These calculated values have been blurred a little, so none is exact

According to approximate DFT-r2SCAN, Cu migration by the interstitial mechanism in SiC (F-43m) (3C, charge +1) has a ΔE<sub>m</sub> for 3D migration of 1.84 eV. According to approximate DFT-r2SCAN, Cr diffusing interstitially in α-quartz germania (P3<sub>1</sub>21) (+2 charge state, unpaired electrons: 4) has a ΔE<sub>m</sub> ([0 0 1] direction) of 0.4 eV. According to approximate DFT-r2SCAN, Cl diffusing interstitially in monoclinic zirconium dioxide (P2<sub>1</sub>/c) (-1 charge state) (remark: The r2SCAN search in 240 sites also met a path whose top is at only about 1.1 eV) has an E<sub>m</sub> in the (1 0 0) plane of 2.25 eV.